Rough figures, taken from calculations and perturbed at random

- SiGe [F-43m], K migration by the interstitial mechanism, ordered zinc-blende, charge +1: approximate r2SCAN activation energy for migration (in all three dimensions) 1.33 eV
- ZnS, Ga on Zn moving with a neighbouring V_Zn, q = -1, zinc-blende: approximate HSE06 energy barrier for diffusion (excluding formation) (in all three dimensions) 1.85 eV
- bixbyite Sc2O3, Sn_Sc bound to a nearest-neighbour Sc vacancy in charge state -2: approximate r2SCAN diffusion barrier (in all three dimensions) 2.71 eV
- bulk 2H-WSe2, Ca in interstitial configuration, q = +2: approximate r2SCAN (remark: r2SCAN's barrier changed by -0.26 eV from the smaller supercell to the larger, so it may not be converged in the cell's size) migration enthalpy (within the (0 0 1) plane) 1.73 eV
- Ga2O3 [C2/m], interstitially diffusing N in charge state +1, β-phase, unpaired electrons: 2: approximate r2SCAN (remark: If the spin changes on the way, to 0 unpaired electrons, the barrier in r2SCAN could be as low as 1.16 eV, or lower if opposite spins part; If the spin changes on the way, to 0 unpaired electrons, the barrier in HSE06 could be as low as 1.17 eV, or lower if opposite spins part; In r2SCAN, in the smaller cell, this record's own spin lies at only 1.11 eV at the highest saddle of the path with 0 unpaired electrons) rate-limiting migration barrier (along [0 1 0]) 2.34 eV
- TaN [P-6m2], migration of interstitial B, WC-type: approximate r2SCAN energy barrier for diffusion (excluding formation) (within the (0 0 1) plane) 0.94 eV
- NiSi [Pnma], C interstitial, orthorhombic: approximate r2SCAN migration barrier (along [1 0 0]) 1.09 eV
- ZnSe [F-43m], migration of interstitial helium, zinc-blende, charge 0: approximate r2SCAN migration barrier (in all three dimensions) 0.92 eV
- MgO, interstitial F atom carrying total charge -1, rock-salt: approximate r2SCAN activation energy for migration (in all three dimensions) 1.16 eV
- Y2O3, mobile interstitial Zr in the +2 charge state, bixbyite: approximate r2SCAN (remark: If the spin changes on the way, to 2 unpaired electrons, the barrier in r2SCAN could be as low as 2.01 eV; If the spin changes on the way, to 2 unpaired electrons, the barrier in HSE06 could be as low as 1.94 eV) migration enthalpy (in all three dimensions) 1.57 eV
- zinc-blende AlAs, P interstitial in the +1 charge state: approximate r2SCAN rate-limiting migration barrier (in all three dimensions) 0.87 eV
- AlN [P63mc], Ge atom at an interstitial site in charge state +4, wurtzite: approximate r2SCAN (remark: In r2SCAN a form with the displaced host atom further from the guest, or the host further rearranged, lies up to 0.5 eV below the lowest compact form) activation energy for migration (within the (0 0 1) plane) 2.25 eV
- YF3 [Pnma], +1 state of Na on interstitial sites, orthorhombic: approximate r2SCAN migration barrier (along [0 1 0]) 1.33 eV
- GaP [F-43m], ruthenium migration by the interstitial mechanism, zinc-blende, charge +2: approximate HSE06 (remark: At the highest saddle the closed shell isn't the lowest electronic state; If the spin changes on the way, to 2 unpaired electrons, the barrier in r2SCAN in the smaller cell could be as low as 1.57 eV) migration barrier (in all three dimensions) 1.99 eV
- Mo [Im-3m], interstitially diffusing B, bcc: approximate r2SCAN migration enthalpy (in all three dimensions) 1.54 eV
- zinc-blende ZnTe, Mn in interstitial configuration, q = +1, unpaired electrons: 4: approximate r2SCAN migration energy (in all three dimensions) 0.37 eV
- ZrO2 [P21/c], interstitial Ag diffusion, monoclinic, charge +2, unpaired electrons: 1: approximate r2SCAN migration barrier (in all three dimensions) 2.44 eV
- hcp Ti, H in interstitial configuration: approximate r2SCAN diffusion barrier (in all three dimensions) 0.76 eV
- TiO2 [I41/amd], Sn on Ti moving with a neighbouring V_Ti, q = -4, anatase: approximate r2SCAN (remark: The r2SCAN search in 96 sites also met a path whose top is at only about 2.1 eV) long-range migration barrier (in all three dimensions) 2.73 eV
- tetragonal SrTiO3, Cl on O moving with a neighbouring V_O in the +3 charge state: approximate r2SCAN (remark: The guest and the vacancy have formal charges of one sign, so they may repel, and be kept together only by the definition) migration barrier (in all three dimensions) 0.63 eV
- GaSb [F-43m], Ca migration by the vacancy mechanism, zinc-blende, on Ga's site, paired with a vacancy of Ga, charge -4: approximate r2SCAN (remark: The guest and the vacancy have formal charges of one sign, so they may repel, and be kept together only by the definition) migration barrier (in all three dimensions) 2.18 eV
- bulk hexagonal BN, interstitial Na atom, q = +1: approximate r2SCAN rate-limiting migration barrier (within the (0 0 1) plane) 0.46 eV
- InP, Y_In-V_In pair with charge -3, zinc-blende: approximate r2SCAN kinetic barrier to long-range diffusion (in all three dimensions) 1.81 eV
- GeO2 [P42/mnm], diffusing Ag interstitials with charge +2, rutile, unpaired electrons: 1: approximate r2SCAN migration barrier (along [0 0 1]) 0.56 eV
- HfSiO4, interstitially diffusing Mo, q = +2, zircon-type, unpaired electrons: 2: approximate r2SCAN rate-limiting migration barrier (along [0 0 1]) 1.17 eV
- InGaAs2, interstitially diffusing N in the 0 charge state, ordered zinc-blende, unpaired electrons: 1: approximate r2SCAN (remark: In r2SCAN, at the highest saddle, a mostly filled level lies 0.45 eV above the host's conduction edge, so with that method's gap the defect may not hold this charge there) energy barrier for diffusion (excluding formation) (within the (0 0 1) plane) 0.59 eV
- C, Au in interstitial configuration with charge +1, diamond-cubic: approximate r2SCAN migration energy (in all three dimensions) 5.48 eV
- Al2O3 [R-3c], -1 state of the Br interstitial, corundum: approximate r2SCAN migration barrier (in all three dimensions) 1.71 eV
- LiTaO3 [R3c], fluorine migration by the interstitial mechanism, rhombohedral, charge +1: approximate r2SCAN (remark: The r2SCAN search in 80 sites also met a path whose top is at only about 2.2 eV; At the highest saddle the closed shell isn't the lowest electronic state) long-range migration barrier (in all three dimensions) 2.78 eV
- CoSi2 [Fm-3m], Sn_Co-V_Co pair, fluorite-type: approximate r2SCAN (remark: In r2SCAN the search met a form with two or more host atoms on other elements' sites, 1.5 eV under the path's top) migration energy (in all three dimensions) 2.6 eV
- Al [Fm-3m], Mn_Al-V_Al pair, fcc: approximate r2SCAN migration barrier (in all three dimensions) 1.45 eV
- Y3Al5O12 [Ia-3d], K atom at an interstitial site with charge +1, garnet: approximate HSE06 (remark: 1 of the search's elastic bands or relaxations gave no result, which could hide a lower path) migration barrier (in all three dimensions) 0.91 eV